compound & symmetry & theory & figure of merit ρ$_{0λ}$ [×10⁻¹⁶ Ω m²] \\
\hline
Sc$_3$ZrCr$_4$ & P4/mmm & ML-DFT (r2SCAN) & 16.7 \\
Nb2CoZn & P4/mmm & ML-DFT (r2SCAN) & 12.9 \\
CaAu$_6$Si$_2$ & R$\bar{3}$m & ML-DFT (r2SCAN) & 16.0 \\
Sc2Ni3RhGe4 & P-4m2 & ML-DFT (r2SCAN) & 13.4 \\
Ta$_4$CrSi$_3$ & I4/mcm & ML-DFT (r2SCAN) & 28.6 \\
Mg3NiAg & P21/c & ML-DFT (r2SCAN) & 14.8 \\
Ca$_5$La$_3$Y$_2$Pt$_5$ & Pma2 & ML-DFT (r2SCAN) & 30.0 \\
ordered W$_{0.5}$Mo$_{0.5}$PtP$_2$ & P$\bar{6}$m2 & ML-DFT (r2SCAN) & 19.2 \\
Ta2CoFe3 & R-3m & ML-DFT (r2SCAN) & 15.0 \\
Sm$_2$Ti$_7$ZnGe$_3$ & P4/mbm & ML-DFT (r2SCAN) & 30.9 \\
Zn15Ga & P-6m2 & ML-DFT (r2SCAN) & 11.5 \\
YSc$_4$O & Cmcm & ML-r2SCAN+rVV10 & 26.4 \\
La$_7$Gd$_4$CdAgPt & P2/m & ML-DFT (r2SCAN) & 31.0 \\
BiY$_8$Po$_4$ & I4/m & ML-DFT (r2SCAN) & 41.0 \\
PTi$_2$Cu$_4$Si$_4$ & Immm & ML-DFT (r2SCAN) & 23.1 \\
Sc$_{14}$Ga$_3$SBr$_8$Cl$_9$ & Cmce & ML-DFT (r2SCAN) & 60.1 \\